Estimates, from a fitted model

Columns: ML-estimated E_g [eV]; ML-estimated bulk modulus [GPa]
Rb0.51In1.6O2.49 | 2.97 114
FeBi2O6 | 1.15 145
TlBTe2 | 1.07 25.4
K2CuCl4 | 1.91 18.2
Cu2Zn0.66Cd0.34SnS4 | 1.43 69
ReP2 | 0.62 219
Na3Tb0.04Dy0.96Mo2O6 | 2.59 107
Bi2Sc6Te3Se9 | 0.62 48.5
Mg2BaAs2 | 1.55 44.8
WSe1.91S0.09 | 1.63 52
RbTa2Se12Tl3 | 1.30 20.2
CuSn0.9Ge0.1IrS4 | 1.02 94
RhO2.2F0.8 | 0.81 74
CdAgNaS2 | 2.04 44.3
BaTaO2Br0.2N0.8 | 2.25 131
orthorhombic Al2Li0.4Ag0.6Cl5O (space group Pbca) | 5.24 18.1